These calculated values have been blurred a little, so none is exact

Calculations on N on O's site next to N on O's site in alpha-Al2O3 [R-3c] with approximate DFT-HSE06 yield an E<sub>b</sub> (N<sub>O</sub><sup>-</sup> + N<sub>O</sub><sup>0</sup> -> (N<sub>O</sub>-N<sub>O</sub>)<sup>-</sup>, positive if bound) of 0.55 eV.

Calculations on a vacancy–In defect pair (VO–InHf) in baddeleyite-type HfO<sub>2</sub> with approximate DFT-HSE06 yield a (2-/3-) defect level above the top of the valence band of 5.71 eV.

With approximate DFT-HSE06, we obtain for vanadium migration by the interstitial mechanism in Si [Fd-3m] (diamond-cubic, charge +2, unpaired electrons: 3) an energy barrier for three-dimensional migration of 1.79 eV.

Calculations on a Ga–Ga defect pair (GaHf–GaHf) in monoclinic ordered Hf<sub>0.5</sub>Zr<sub>0.5</sub>O<sub>2</sub> [Pc] (chemically ordered alloy) with approximate DFT-HSE06 (remark: the host may rearrange around Ga_Hf–Ga_Hf(0)) yield an E<sub>b</sub> (neutral defects, positive if bound) of 1.89 eV.